Calculated results with some random noise added

## 4H-carborundum, vanadium at the Si position paired with B at the C position
approximate DFT-HSE06 results
remark: at or just beyond a band edge in HSE06
(0/+) donor level above the valence band: -0.68 eV

## wurtzite GaN, H_i interstitial beside P substituting for N
approximate HSE06 results
transition level above valence band (+1/-1): 2.47 eV

## HfO2 in Pca21, nearest-neighbor pair of an O_i interstitial and an O interstitial
approximate HSE06 results
ε(+2/0) − E_V: 1.38 eV

## bixbyite Y2O3, single N atom replacing O and Ca substituting for Y on neighbouring sites
approximate HSE06 results
transition level above valence band (+1/-1): 2.25 eV

## monoclinic ZrO2, Ca on Zr's site next to Mg on Zr's site
approximate HSE06 results
remark: the host may rearrange around Ca_Zr–Mg_Zr(-2)
thermodynamic charge transition level (-2/-4) from the valence band: 2.09 eV

## HfZrO4 in Pc, nearest-neighbour pair of the Ga_Hf substitutional defect and Mg substituting for Hf, an ordered alloy
approximate HSE06 results
remark: some electrons of Ga_Hf–Mg_Hf(-5) may be the host's own; Ga_Hf–Mg_Hf(-5) may not be converged; the host may rearrange around Ga_Hf–Mg_Hf(-5)
energy of the -3/-5 transition above the valence band top: 5.63 eV

## Si2N2O in Cmc21, substitutional Al on the Si sublattice
approximate HSE06 results
ε(0/-1) referenced to the valence band edge: 0.99 eV

## beta-Ga2O3 in C2/m, first-neighbour pair formed by a single Be atom replacing Ga and Be at a site normally held by Ga
approximate HSE06 results
location of ε(-1/-2) above the valence band edge: 1.24 eV

## zinc-blende ZnS, silver on the zinc site
approximate HSE06 results
0/-1 thermodynamic level (from VBM): 0.6 eV

## bixbyite In2O3, nearest-neighbour pair of one Mo atom in place of a host In atom and an interstitial O atom
approximate HSE06 results
+1/0 thermodynamic level (from VBM): 2.26 eV

## hexagonal BN, N on B's site
approximate HSE06 results
thermodynamic charge transition level (+1/0) from the valence band: 1.92 eV

## rutile GeO2 in P42/mnm, F on O's site next to N on O's site
approximate HSE06 results
remark: F_O–N_O(+6) may not be converged; F_O–N_O(+4) may not be converged; the host may rearrange around F_O–N_O(+6)
position of the +6/+4 level above the VBM: -0.24 eV